Surrogate-model predictions

{"formula": "trigonal discandium carbide (0001)/chalcopyrite magnesium germanium phosphide (100)", "xc": "ML-estimated r2SCAN+rVV10", "remark": "this method failed a lab check: work of separation", "work of separation [J/m²]": 2.6}
{"formula": "cubic cobalt monosilicide (100)/tetragonal tungsten monoboride (112)", "xc": "ML-estimated r2SCAN+rVV10", "work of separation [J/m²]": 3.9}
{"formula": "cubic titanium nitride (100)/tetragonal gold(I) iodide (001)", "xc": "ML-estimated r2SCAN+rVV10", "remark": "this method failed a lab check: work of separation", "work of separation [J/m²]": 0.5}
{"formula": "cubic niobium-tin(110)/hexagonal niobium nitride (10-10)", "xc": "ML-estimated r2SCAN+rVV10", "work of separation [J/m²]": 3.8}
{"formula": "cubic calcium sulfide (100)/tetragonal Ga2AsP(001) [zincblende (100)]", "xc": "ML-estimated r2SCAN+rVV10", "work of separation [J/m²]": 0.8}
{"formula": "tetragonal niobium arsenide (001)/cubic scandium monosulfide (100)", "xc": "ML-estimated r2SCAN+rVV10", "work of separation [J/m²]": 2.2}
{"formula": "tetragonal barium titanate (210)/rhombohedral SrZrN2(10-14)", "xc": "ML-estimated r2SCAN+rVV10", "work of separation [J/m²]": 1.6}
{"formula": "magnesium tungstate (010)/chromium(110) interface", "xc": "ML-estimated r2SCAN+rVV10", "remark": "this method failed a lab check: a work of adhesion's change between two substrates", "work of separation [J/m²]": 1.5}
{"formula": "Im-3m Fe(110) on Pnma PdSi(101)", "xc": "ML-estimated r2SCAN+rVV10", "work of separation [J/m²]": 3.7}
{"formula": "Fm-3m Pt(111) on Cmc21 Ca3Ti2O7(110)", "xc": "ML-estimated r2SCAN+rVV10", "remark": "this method failed a lab check: work of separation", "work of separation [J/m²]": 1.2}
{"formula": "bcc niobium(110)/orthorhombic dicobalt silicide (101)", "xc": "ML-estimated r2SCAN+rVV10", "work of separation [J/m²]": 5.2}
{"formula": "monoclinic Ni3Sn4(100)/cubic lead telluride (100)", "xc": "ML-estimated r2SCAN+rVV10", "remark": "this method failed a lab check: work of separation", "work of separation [J/m²]": 1.3}